These calculated values have been blurred a little, so none is exact

We ran approximate HSE06 on a complex of Ba occupying one Hf site and N at a site normally held by O at nearest-neighbour separation in monoclinic HfO2 (P21/c) and found that its depth of the -1/-3 level below the CBM is 2.34 eV.
When a complex of a Ca atom occupying an Al site and a missing N atom in wurtzite AlN is calculated with approximate HSE06, the -1/-2 level relative to the VBM is 5.18 eV.
When Mn on the Ga site beside substitutional C on the N sublattice in wurtzite GaN is calculated with approximate HSE06, the -1/-2 level relative to the VBM is 3.13 eV.
When the -3 state of Al-site In with an adjacent Al vacancy in zinc-blende AlAs is calculated with approximate HSE06, the migration barrier (in all three dimensions) is 1.93 eV.